Machine-learning estimates, not calculations

Within ML-estimated HSE06, interstitial C next to interstitial H in monoclinic HfO2 (P21/c) (remark: shallow levels aren't counted) is found to have a +5/+3 charge-state transition energy above the VBM of 2.35 eV.
Interstitial W atoms in the +2 charge state in SiC (P63mc) (4H) was studied in ML-predicted r2SCAN, where its diffusion barrier equals 2.61 eV.